bilayer ScTeBr | ML-r²SCAN+rVV10 (remark: this method failed a lab check) | separation energy per unit area 0.221 J m-2